Formula; Symmetry; System; Method; Remark; Transition level ε(0/-) measured down from the CBM [eV]
SnCdCu2Te4; No. 121; aluminum at the tin position; ML-HSE06; further charges may be stable; 0.66
CaMg7Ga4As4N16; P21/c; interstitial N; ML-HSE06; further charges may be stable; 1.29
baghdadite (ZrCa3Si2O9); -; lanthanum at the calcium position; ML-r2SCAN with HSE06 band edges; further charges may be stable; 0.41
RhSbP; No. 14; phosphorus vacancy; ML-DD-RSH-CAM; further charges may be stable; 0.39